Estimates from a network trained on simulations for possibly hypothetical materials (not simulated directly)

crystal; symmetry; method; static dielectric constant
BaHf2O5; C2/m, no. 12; ML-r2SCAN; 27.6
MgTiN2; P2_1/m, no. 11; ML-r2SCAN; 107
lithium metathiogermanate; Cc, no. 9; ML-r2SCAN; 7.4
potassium tellurate; Pnma, no. 62; ML-r²SCANh; 6.49